Estimated by a model fitted to DFT

ML-predicted HSE06 run on 4H-SiC [P63mc], nearest-neighbor pair of O on the C site and Cd replacing a C atom finished: pair binding energy at total charge +2 = 1.16 eV
ML-HSE06 run on polar orthorhombic HfO2, nearest-neighbor pair of substitutional W on the Hf sublattice and Ti replacing a Hf atom finished: binding energy, neutral complex from neutral partners = 0.13 eV
ML-predicted HSE06 run on wurtzite GaN, interstitial Ga next to interstitial Mn finished: binding energy when E_F lies at mid-gap = -0.01 eV
ML-HSE06 run on HfZrO4 [Pc], magnesium replacing a hafnium atom beside beryllium in place of one hafnium atom, an ordered alloy finished: fixed-charge binding energy for Be_Hf(0) + Mg_Hf(-1) → Be_Hf–Mg_Hf(-1) = 1.57 eV
ML-predicted HSE06 run on alpha-quartz SiO2, aluminum substituting for silicon paired with an O_i interstitial finished: binding energy evaluated at the conduction band's bottom = -1.47 eV
ML-predicted HSE06 run on α-Al2O3, C on O's site next to Fe on Al's site finished: pair binding energy at total charge +1 = 1.81 eV
ML-HSE06 run on 2H-MoS2 [P63/mmc], one Y atom in place of a host Mo atom immediately neighbouring a single Ni interstitial finished: pair binding energy at total charge -1 = 1.17 eV
ML-predicted HSE06 run on wurtzite ZnO, Zn interstitial and an interstitial Zn atom on neighbouring sites finished: binding energy of the +2 complex = -0.53 eV
ML-HSE06 run on wurtzite AlN, single Lu atom replacing Al as a nearest neighbour of the Si-on-Al substitution finished: defect-pair binding energy for Lu_Al(0) + Si_Al(+1) + e⁻ → Lu_Al–Si_Al(0) = 0.47 eV
ML-predicted HSE06 run on beta-Si3N4 [P63/m], Cd on Si's site next to interstitial H finished: energy gain upon Cd_Si(0) + H_i(+1) → Cd_Si–H_i(+1) = 0.67 eV
estimated HSE06 run on SiGe, ordered as zinc blende (the real alloy is random), nearest-neighbor pair of P in place of one Ge atom and As replacing a Ge atom finished: binding energy (positive if they attract) (As_Ge(+1) + P_Ge(+1) → As_Ge–P_Ge(+2)) = -0.33 eV
surrogate HSE06 run on diamond (C), complex of Bi in place of one C atom and I substituting for C finished: binding energy for Bi_C(-1) + I_C(0) → Bi_C–I_C(-1) = 2.37 eV